Q: What does ML-r2SCAN give for TlCo4Sb3O13 (R3m)?
A: The estimated band gap is 0.05 eV.

Q: What does ML-r2SCAN+rVV10 give for the (10-17) surface of Ca2Y2Se5 (R-3m)?
A: The ionization energy is 5.45 eV.

Q: What does ML-r2SCAN give for a dilute Sc solute in W (Im-3m)?
A: The enthalpy of solution from the pure element is 0.17 eV.

Q: What does ML-r2SCAN give for the Rh(Ba) alloy at 750 K?
A: The grain boundary segregation free energy is -2.14 eV.

Q: What does ML-r2SCAN on a learned potential's paths give for vacancy-mediated Ag self-diffusion in silver aluminum diselenide (I-42d) (ion charge: 1, path: the easiest)?
A: The migration energy ΔE_m is 0.41 eV.

Task: estimate the ML-HSE06 + SOC result for In0.125Al0.75Ga0.125N/Mg0.1875Zn0.8125O on GaN(0001) (remark: this method failed a lab check).
Answer: conduction-band offset (Mg0.1875Zn0.8125O minus In0.125Al0.75Ga0.125N) -0.62 eV

Q: What does ML-r2SCAN give for KSrInF6 (P-31c)?
A: The hole effective mass is 27.8 mₑ.

Q: What does ML-r2SCAN+rVV10 give for Zr17.7Ti11.7Hf4O66.7 glass (remark: a learned potential made the glass)?
A: The dens. is 5.51 g/cc.

Task: estimate the ML-r2SCAN with HSE06 band edges result for Al on Cu's site in CuGaS2 (I-42d) (remark: further charges may be stable).
Answer: (+1/0) CTL above the VBM 1.70 eV

Q: What does ML-r2SCAN+rVV10 with HSE06 band edges give for C2/m MgV2O6(001) deposited on F-43m TiPtGe(110)?
A: The valence-band offset (MgV2O6 minus TiPtGe) is -3.15 eV.

Q: What does ML-r2SCAN give for YCr5Fe7 (Imm2)?
A: The E_form is 0.16 eV per atom.

Q: What does ML-r2SCAN+U give for Y2Ni7AgO13 (R-3m)?
A: The shear elastic modulus is 57 GPa.

Task: estimate the ML-r2SCAN result for Sc3Pd4Ge4 (Immm).
Answer: electron-phonon resistivity at 300 K 66 μΩ-cm

Task: estimate the ML-r2SCAN with HSE06 band edges result for Li substituting for Mg in MgSiAsP (Cc) (in the growth that favours it most) (remark: further charges may be stable).
Answer: formation energy (E_F = E_g/2) 0.62 eV

Q: What does ML-r2SCAN give for the (100) surface of KTiAl2Ni3O10 (P-1)?
A: The γ_surf is 0.64 J/m2.

Q: What does ML-r2SCAN give for a (0001)-oriented ZrSc4Ta3GaN6 surface (R-3)?
A: The meta-GGA (r2SCAN) adsorption energy for *H is -1.35 eV.